Approximate values from a learned model for known or invented materials (not simulated directly):

rhombohedral Pt3Te4 (0001)/tetragonal ZnF2 (101) contact
functional: ML-r²SCAN+rVV10 with HSE06 band edges
remark: this method failed a lab check
electron barrier: 1.66 eV

Fm-3m Pd(110) on P-3m1 CaMg2Bi2(0001)
functional: ML-r²SCAN+rVV10 with HSE06 band edges
remark: this method failed a lab check
electron barrier: 0.72 eV